Estimates, from a fitted model

Each compound, then its ML-estimated band-gap energy [eV]
F-43m InP<sub>0.86</sub>Sb<sub>0.14</sub> | 1.01
Fe<sub>3</sub>K<sub>3</sub>N<sub>4</sub> | 0.92
Zn<sub>0.98</sub>Hg<sub>0.02</sub>S | 3.43
V<sub>2</sub>La<sub>2</sub>IS<sub>9</sub> | 1.56
Mn<sub>4</sub>SeS<sub>2</sub> | 1.62
Rb<sub>2</sub>ZnSe<sub>4</sub> | 2.01
Ga<sub>2</sub>BaTe<sub>4</sub> | 1.41
Pr3VO7 | 2.36